Crystal; Space group; Theory; Estimated band gap [eV]
intermetallic Ba₃Au; Amm2, no. 38; ML-DFT (r2SCAN); 0.00
intermetallic BaSrZn₃; Cmcm, no. 63; ML-r2SCAN+rVV10; 0.00
Sc₂GeSe; P6₃/mmc, no. 194; ML-DFT (r2SCAN); 0.00
Fr8KRb7Se4; C2; ML-DFT (r2SCAN); 0.00
MgAuSb; F-43m; ML-r2SCAN+rVV10; 0.00
Al2Re4Si5; Ibam; ML-DFT (r2SCAN); 0.12
intermetallic La₆Zn₅; Immm, no. 71; ML-DFT (r2SCAN); 0.00
Sc3O5; C2/c; ML-DFT (r2SCAN); 3.64